# Properties predicted by machine learning for materials that may not exist

Calculations on Sn4H4O4Cl2 in C2/c, #15 with ML-r2SCAN+rVV10 shifted to the HSE06 gap yield a birefringence in the long-wavelength limit of 0.117.

Calculations on Ag5DySe4 in Cmc21 with ML-r²SCAN (remark: 4f levels left out) yield an estimated band gap including spin-orbit coupling of 0.42 eV.

With ML-r2SCAN+rVV10 and r2SCAN, we obtain for ordered In0.5Ga0.5S in Pmn21, #31 a conduction-band polaron binding energy of 23 meV.

With ML-r²SCAN, we obtain for Ca8HfZr3O16 in P-4m2, #115 a hole mass parallel to the c-axis of 4.5 m_0.